# Machine-learning estimates for known or invented materials (not simulated directly)

With ML-r²SCAN+rVV10, we obtain for amorphous InGaGeTe (atomic ratio In:Ga:Ge:Te = 3:3:10:84) (remark: a learned potential made the glass) a Young's modulus of 20.0 GPa.